Formula & Method & Remark & Electron injection barrier [eV] \\
\hline
copper(100)/trigonal silica(01-11) interface & ML-r2SCAN+rVV10 with HSE06 band edges & this method failed a lab check & 3.61 \\
dysprosium dihydride (110)/cubic germanium telluride (100) interface & ML-r2SCAN+rVV10 with HSE06 band edges & this method failed a lab check; 4f levels left out & 0.01 \\
R-3m Pt2Te3(0001) on P-6m2 InSe(0001) & ML-r2SCAN+rVV10 with HSE06 band edges & this method failed a lab check & 0.08 \\
Pm-3m TbMg(100) on Pm-3m KMgF3(100) & ML-r2SCAN+rVV10 with HSE06 band edges & this method failed a lab check; 4f levels left out & 2.00 \\
V2GaC(0001)/dicalcium silicide (001) interface & ML-r2SCAN+rVV10 with HSE06 band edges & this method failed a lab check & 0.40 \\
Y5Ge3(0001)/cuprous oxide (111) interface & ML-r2SCAN+rVV10 with HSE06 band edges & this method failed a lab check & 0.54 \\
vanadium phosphide (10-10)/RbNdS2(10-14) interface & ML-r2SCAN+rVV10 with HSE06 band edges & this method failed a lab check; 4f levels left out & 1.25 \\
copper(110)/magnesium ditelluride (110) interface & ML-r2SCAN+rVV10 with HSE06 band edges & this method failed a lab check & 0.79 \\
P63/mmc Ru(10-10) on F-43m CdSe(110) & ML-r2SCAN+rVV10 with HSE06 band edges & this method failed a lab check & -0.34 \\
dititanium nitride (110)/rubidium calcium fluoride (100) interface, lattice match 3 & ML-r2SCAN+rVV10 with HSE06 band edges & this method failed a lab check & 0.97 \\
ZrRu(110)/La4O4Se3(100) interface & ML-r2SCAN+rVV10 with HSE06 band edges & this method failed a lab check & 0.50 \\
Ni3Ge(110)/silver aluminate (10-10) interface & ML-r2SCAN+rVV10 with HSE06 band edges & this method failed a lab check & 0.85 \\
Fm-3m NiSi2(110) on Pmc21 InGaN2(100) [wurtzite (11-20)] & ML-r2SCAN+rVV10 with HSE06 band edges & this method failed a lab check & -0.24 \\
palladium(100)/cubic carbon(111) interface & ML-r2SCAN+rVV10 with HSE06 band edges & this method failed a lab check & 4.28 \\
tantalum triselenide (001)/calcium metaantimonate (10-11) interface & ML-r2SCAN+rVV10 with HSE06 band edges & this method failed a lab check & 1.52 \\
cobalt aluminide (111)/Ge4As2Te7(0001) interface & ML-r2SCAN+rVV10 with HSE06 band edges & this method failed a lab check & 0.09 \\
cubic tantalum nitride (100)/praseodymium oxytelluride (102) interface & ML-r2SCAN+rVV10 with HSE06 band edges & this method failed a lab check; 4f levels left out & 0.69 \\
tantalum(100)/barium magnesium tungstate (100) interface & ML-r2SCAN+rVV10 with HSE06 band edges & this method failed a lab check & 0.54 \\
Pm-3m ScPt3(100) on Pmc21 AlGaN2(110) [wurtzite (10-10)], fit 2 & ML-r2SCAN+rVV10 with HSE06 band edges & this method failed a lab check & 2.28 \\
P63/mmc Tm(0001) on C2/m SrBi2O4(100) & ML-r2SCAN+rVV10 with HSE06 band edges & this method failed a lab check; 4f levels left out & 0.31 \\
Nb2Se3(10-1)/silica(001) [I-42d] interface & ML-r2SCAN+rVV10 with HSE06 band edges & this method failed a lab check & 3.27 \\
chromium dioxide (100)/hexagonal zinc sulfide (0001)B [4H polytype] interface, lattice match 2 & ML-r2SCAN+rVV10 with HSE06 band edges & this method failed a lab check & 2.75 \\
cobalt monosilicide (111)/SrCaGe(001) interface & ML-r2SCAN+rVV10 with HSE06 band edges & this method failed a lab check & 0.62 \\
Pm-3n Nb3Au(111) on Fm-3m PbS(100) & ML-r2SCAN+rVV10 with HSE06 band edges & this method failed a lab check & 0.06 \\